Learned estimates of DFT results for known or invented materials:

crystal & space group & case & theory & remark & result \\
\hline
DyAsSe$_4$(001) slab & P$\bar{1}$ & - & ML-r2SCAN & 4f levels left out & ionisation energy 6.21 eV \\
InAs$_{1-x}$P$_x$ (x = 0.9375)–AlSb heterointerface (substrate: GaSb(110)) & - & - & ML-HSE06 with spin–orbit coupling & this method failed a lab check & conduction band lineup (second layer measured from the first layer) 1.16 eV \\
Fe5Ge & C2/m & (100) surface & ML-r2SCAN & - & surface energy per unit area 2.14 J/m2 \\
Na$_2$Mn$_2$Cr$_2$SbS$_8$(13$\bar{1}$) slab & C2/m & - & ML-r2SCAN & - & ionisation energy 4.77 eV \\